These calculated values have been blurred a little, so none is exact.

Approximate r2SCAN meta-GGA puts the migration barrier in the (0 0 1) plane for Br_i migration in zinc oxide (ZnO) (P6_3mc, wurtzite, charge state +1) (remark: In r2SCAN a form with the displaced host atom further from the guest, or the host further rearranged, lies up to 0.2 eV below the lowest compact form) at 0.8 eV.
[approximate r2SCAN meta-GGA] The migration barrier for 3D diffusion for He_i migration in calcium fluoride (CaF2) (Fm-3m, fluorite-type, charge state 0) is 1.2 eV.
Method: approximate r2SCAN meta-GGA; property: migration barrier for 3D diffusion; structure: Al migration by the vacancy mechanism in ZnS (F-43m, zinc-blende, on Zn's site, paired with a vacancy of Zn, charge -1); value: about 1.4 eV.
We consider C_i migration in zirconium dioxide (ZrO2) (P2_1/c, monoclinic, charge state -2), for which the approximate r2SCAN meta-GGA migration barrier in the (1 0 0) plane is 2.2 eV.
System: In_i migration in lanthana (La2O3) (P-3m1, hexagonal, charge state +1); functional: approximate r2SCAN meta-GGA; migration barrier in the (0 0 1) plane: 0.9 eV.
The approximate r2SCAN meta-GGA data give the ΔE_m ([3 -1 0] direction) for the germanium–vacancy pair moving on the silicon sublattice in titanium disilicide (TiSi2) (Fddd, C54) as about 0.58 eV.
The approximate r2SCAN meta-GGA migration barrier for 3D diffusion for Ga_i migration in YAG (Y3Al5O12) (Ia-3d, garnet, charge state +1) is about 0.5 eV.
Applied to Pt_i migration in lithium tantalate (LiTaO3) (R3c, rhombohedral, charge state 0), approximate r2SCAN meta-GGA gives the ΔE_m ([2 1 1] direction) as 0.78 eV.
